# ML estimates for known or invented materials (not simulated directly)

[ML-r2SCAN] amorphous SiO₂/HfO₂ gate stack with 75% B–25% Li oxide dipole layer (remark: a learned potential made the glass; this method failed a lab check; the HfO2 is largely crystalline): threshold voltage shift = -0.582 V